Output of a DFT surrogate for real and hypothetical materials.

RbO (011) [Immm] covered by BiTi₈O₇ (010) [Cmmm]
functional: ML-r2SCAN+rVV10
remark: this method failed a lab check
ideal work of separation: 0.36 J/m2